compound & method & remark & electron injection barrier [eV] \\
\hline
P4/mmm TiAlN2 (001) [rock salt (100)] on F-43m ZnS (100) & ML-r2SCAN+rVV10 with HSE06 band edges & this method failed a lab check & 0.61 \\
Fm-3m Ir2P (111) on Pnma PbCl2 (100), lattice match 3 & ML-r2SCAN+rVV10 with HSE06 band edges & this method failed a lab check & 1.73 \\
I41/amd YSi2(001) on I-42d AgAlSe2(101) & ML-r2SCAN+rVV10 with HSE06 band edges & this method failed a lab check & 0.93 \\
Cmcm ZrGe2(010) on Pnma YScO3(001) & ML-r2SCAN+rVV10 with HSE06 band edges & this method failed a lab check & 2.46 \\
Fm-3m ScSb (100) on P4/nmm SmSF (001) & ML-r2SCAN+rVV10 with HSE06 band edges & this method failed a lab check; 4f levels left out & -0.11 \\
P-3m1 Sc2C (10-10) on R3m InSe (0001) & ML-r2SCAN+rVV10 with HSE06 band edges & this method failed a lab check & 0.64 \\
Fddd TiSi2 (001) on I4mm BaSrTi2O6 (110) [perovskite (100)] & ML-r2SCAN+rVV10 with HSE06 band edges & this method failed a lab check & 0.30 \\
P4/mmm MnIr (110) on Pnma La2TiO5 (010) & ML-r2SCAN+rVV10 with HSE06 band edges & this method failed a lab check & 1.59 \\